| formula | space group | system | functional | activation barrier for hopping [eV] |
|---|---|---|---|---|
| orthorhombic ZnAlCrO4 | Imma | diffusion of interstitial O, ion charge: -2, path: the easiest | ML-r2SCAN+U on a learned potential's paths | 0.40 |
| tetragonal La2RuPdN | P4/mmm | Ru vacancy diffusion, path: the easiest | ML-r2SCAN on a learned potential's paths | 1.84 |
| La3Ag3Al2 | P-62m | Ag migration by the vacancy mechanism, path: the easiest | ML-r2SCAN on a learned potential's paths | 0.61 |
| monoclinic GaSbO4 | C2/m | O vacancy diffusion, ion charge: -2, path: the easiest | ML-r2SCAN on a learned potential's paths | 1.10 |
| Al5CdAg3S10 | P21 | Cd migration by the vacancy mechanism, charge: 2, path: the easiest | ML-HSE06 on a learned potential's paths | 0.86 |
| Mg2SiO4 | Fd-3m | Mg migration by the vacancy mechanism, charge: 2, path: the easiest | ML-r2SCAN+U on a learned potential's paths | 0.75 |
| trigonal PdHg3S4 | P3m1 | Pd vacancy diffusion, ion charge: 2, path: the easiest | ML-r2SCAN on a learned potential's paths | 1.25 |
| monoclinic Y5Nb2O12 | C2/m | Y vacancy diffusion, ion charge: 3, path: the easiest | ML-r2SCAN on a learned potential's paths | 2.98 |
| HfCoP | Pnma | Co migration by the interstitial mechanism, path: the easiest | ML-r2SCAN on a learned potential's paths | 1.69 |
| monoclinic Y2MgSiO6 | P2_1 | diffusion of interstitial Mg, ion charge: 1, path: the easiest | ML-HSE06 on a learned potential's paths | 0.70 |
| chalcopyrite CuAlTe2 | - | diffusion of interstitial Te, path: the easiest | ML-r2SCAN+rVV10 on a learned potential's paths | 0.19 |
| K3AgPb2O6 | C2/m | Pb migration by the interstitial mechanism, charge: 2, path: the easiest | ML-HSE06 on a learned potential's paths | 0.64 |
| orthorhombic IrZn2Sb | Cmc2_1 | diffusion of interstitial Ir, path: the easiest | ML-r2SCAN on a learned potential's paths | 1.10 |
| Cs2Dy2Mo3S11 | R-3 | Cs migration by the interstitial mechanism, charge: 1, path: the easiest | ML-r2SCAN+rVV10 on a learned potential's paths | 0.51 |
| BaTaRe2Te2 | F-43m | Ta migration by the vacancy mechanism, path: the easiest | ML-r2SCAN on a learned potential's paths | 2.53 |
| rhombohedral Sc3Ti2Mo5C6Se4 | R-3 | Mo vacancy diffusion, path: the easiest | ML-r2SCAN on a learned potential's paths | 3.48 |
| rhombohedral LiSbO3 | R3c | diffusion of interstitial Li, ion charge: 1, path: the easiest | ML-r2SCAN on a learned potential's paths | 0.84 |
| orthorhombic V2Ru5As | Pbam | Ru vacancy diffusion, path: the easiest | ML-r2SCAN on a learned potential's paths | 2.07 |
| rhombohedral Sc3YS6 | R-3 | S vacancy diffusion, ion charge: -2, path: the easiest | ML-HSE06 on a learned potential's paths | 1.23 |
| zincblende MgS | - | Mg vacancy diffusion, ion charge: 2, path: the easiest | ML-r2SCAN on a learned potential's paths | 0.84 |
| trigonal BeAl2C2 | P3m1 | Al vacancy diffusion, path: the easiest | ML-HSE06 on a learned potential's paths | 1.13 |
| monoclinic SP2 | P2_1/c | S vacancy diffusion, ion charge: 2, path: the easiest | ML-HSE06 on a learned potential's paths | 1.00 |
| NaAlO2 | R-3m | Na migration by the vacancy mechanism, charge: 1, path: the easiest | ML-HSE06 on a learned potential's paths | 0.58 |
| monoclinic Y4Al3BiO12 | P2_1/c | O vacancy diffusion, ion charge: -2, path: the easiest | ML-r2SCAN on a learned potential's paths | 0.84 |